ML-HSE06 gives K3ZnF5 [I4/mcm] an electronic permittivity of 1.94.
ML-r2SCAN predicts that ScSe on GaSb(110) has an interface energy of 0.26 J/m².